crystal; symmetry; system; method; remark; result
GaMnAg2; Fm-3m; -; ML-r2SCAN meta-GGA; -; predicted electronic band gap 0.00 eV
C7H7N3O3; Pmn2_1; V_H center; ML-r2SCAN+rVV10 with HSE06 band edges; further charges may be stable; E(0/-) - E_VBM 2.34 eV
LaAl2Si2; I4/mmm; -; ML-DFT (PBEsol); -; room-temperature resistivity 18.8 uOhm cm
K3Na6Er2I13Br2; Pnma; -; ML-r2SCAN+rVV10; -; K_0 16.1 GPa
CoNi/a-ZrO2 interface, interfacial oxygen 7 nm⁻²; -; -; ML-r2SCAN meta-GGA; a learned potential made the glass; unrelaxed work of adhesion 2.71 J/m^2
TiO2(101) (anatase structure)–Li(110) interface; -; -; ML-r2SCAN+rVV10; this method failed a lab check; work of separation (WoS) 1.78 J/m^2
CuZn(110)–1L PtTe2 interface; -; -; ML-r2SCAN+rVV10; -; rigid work of separation 0.96 J/m^2
Zn2MoV8; C2/m; (310) slab; ML-r2SCAN meta-GGA; -; work function φ 4.30 eV
gallium(III) sulfide (Ga2S3); Ima2; -; ML-GW (G₀W₀@r2SCAN); -; predicted electronic band gap 3.20 eV
Ti(0001)/Y2SiO5(20-1); -; -; ML-r2SCAN+rVV10 with HSE06 band edges; this method failed a lab check; n-type SBH 1.51 eV
SiC(100) [F-43m] deposited on CuInTe2(001), lattice match 3; -; -; ML-r2SCAN+rVV10; this method failed a lab check; work of interfacial separation 2.98 J/m^2
BInGeS4; Imma; In_B center; ML-HSE06 hybrid DFT; further charges may be stable; E(+/0) - E_VBM 0.22 eV
P-3m1 PtTe2(0001) on Fm-3m HgF2(110); -; -; ML-r2SCAN+rVV10 with HSE06 band edges; this method failed a lab check; n-type SBH 0.17 eV
NdCrGe; Cmcm; (110) surface; ML-r2SCAN+rVV10; -; surface energy γ 1.51 J/m^2
beta-bismuth trifluoride; -; -; ML-r2SCAN meta-GGA; -; directionally averaged lattice thermal conductivity κ_l at 300 K for a monoisotopic composition (Peierls–Boltzmann equation, r2SCAN) 1.63 W m-1 K-1
Mg3Se2S; Cc; Cl on S's site; ML-DD-RSH-CAM; further charges may be stable; E(+/0) - E_VBM 4.42 eV